Estimates, from a fitted model

ML-estimated electronic dielectric constant
ZnTi0.8Si0.2O3: 4.51
Gd4Nb2SiO13: 4.41
CoHfO3: 4.34
Sr2Cd4In4Sb5As3: 15.2
Nd4Hf2Al2FeS14: 6.7
ytterbium trihydride (YbH3): 7.3
praseodymium borate (PrBO3): 3.55
TaInPtO6: 5.3
Gd2ZnO4: 4.02
CoI3: 6.2
AgLiHgSiSe4: 6.7
Ga0.384Al0.256In0.13B0.23N: 4.74
Sr0.9Eu0.1GeP2: 9.2
NaI0.9Cl0.1: 3.02
SmCd3P3: 12.3
Cu2ZnSnS0.66Se3.34: 8.7
Se6Br2O11: 4.06
aluminum monosulfide (AlS) (No. 43): 5.8
Ho2Ta2V2Cu3O16: 4.21
BiZnPO: 12.4
NaGaSe2: 5.4
SnP2Se6: 8.6
CBrO (No. 166): 2.99
La2ZnRuO6: 5.6
Fe1.01Te0.3Se0.7: 10.5
Eu6IrO12: 6.2
Gd0.6Bi0.4B3O6: 3.19
Sr2Mg2Fe12O22: 4.83
Ca6O5: 3.78
BaNaLi2ZnCl7: 2.80
ZrPI: 8.4
K9GdN4: 4.57